{"compound": "CaB2O4", "space_group": "Cccm, no. 66", "system": "V_B", "method": "ML-HSE06", "remark": "further charges may be stable", "ε(-/0) − Ev [eV]": 2.0}
{"compound": "MgAl2SiP4", "space_group": "I-4", "system": "Mg vacancy", "method": "ML-r²SCAN with HSE06 band edges", "remark": "further charges may be stable", "ε(-/0) − Ev [eV]": 0.8}
{"compound": "AgGa3P2Se2", "space_group": "P-4m2, no. 115", "system": "C_P", "method": "ML-r²SCAN+rVV10 with HSE06 band edges", "remark": "further charges may be stable", "ε(-/0) − Ev [eV]": 0.1}
{"compound": "In2TeS2", "space_group": "Cc, no. 9", "system": "V_In", "method": "ML-HSE06", "remark": "further charges may be stable", "ε(-/0) − Ev [eV]": 0.8}
{"compound": "BaWO4", "space_group": "I41/a", "system": "N on O's site", "method": "ML-r²SCAN with HSE06 band edges", "remark": "further charges may be stable", "ε(-/0) − Ev [eV]": 2.7}
{"compound": "GaAl2N3", "space_group": "Cc", "system": "Cr on Al's site", "method": "ML-HSE06", "remark": "further charges may be stable", "ε(-/0) − Ev [eV]": 3.6}
{"compound": "Sm2O3", "space_group": "Pccn", "system": "interstitial O", "method": "ML-HSE06", "remark": "further charges may be stable; 4f levels left out", "ε(-/0) − Ev [eV]": 1.9}
{"compound": "tetragonal ErPO4", "system": "F_O", "method": "ML-r²SCAN with HSE06 band edges", "remark": "further charges may be stable; 4f levels left out", "ε(-/0) − Ev [eV]": 5.0}
{"compound": "Rb3TaTeSe3", "space_group": "R3m, no. 160", "system": "Ta_Se", "method": "ML-DD-RSH-CAM", "remark": "further charges may be stable", "ε(-/0) − Ev [eV]": 2.7}
{"compound": "MgGa2SiN4", "space_group": "Pmn21, no. 31", "system": "N_i", "method": "ML-HSE06", "remark": "further charges may be stable", "ε(-/0) − Ev [eV]": 2.8}
{"compound": "ordered Ga0.5Al0.5N", "space_group": "I-42d, no. 122", "system": "N_Ga", "method": "ML-HSE06", "remark": "further charges may be stable", "ε(-/0) − Ev [eV]": 2.6}
{"compound": "Ta2CrO8", "space_group": "P1, no. 1", "system": "V_Ta", "method": "ML-r²SCAN with HSE06 band edges", "remark": "further charges may be stable", "ε(-/0) − Ev [eV]": 1.6}
{"compound": "BaTeO3", "space_group": "P21/m, no. 11", "system": "N_O", "method": "ML-r²SCAN with HSE06 band edges", "remark": "further charges may be stable", "ε(-/0) − Ev [eV]": 1.8}
{"compound": "KRu(PO4)2", "space_group": "P4/mbm", "system": "Nd on P's site", "method": "ML-r²SCAN with HSE06 band edges", "remark": "further charges may be stable; 4f levels left out", "ε(-/0) − Ev [eV]": 1.1}
{"compound": "MgPd3O6", "space_group": "Cmmm, no. 65", "system": "F_O", "method": "ML-r²SCAN with HSE06 band edges", "remark": "further charges may be stable", "ε(-/0) − Ev [eV]": 0.8}
{"compound": "MoPo2", "space_group": "R3m, no. 160", "system": "Po_Mo", "method": "ML-DD-RSH-CAM", "remark": "further charges may be stable", "ε(-/0) − Ev [eV]": 0.5}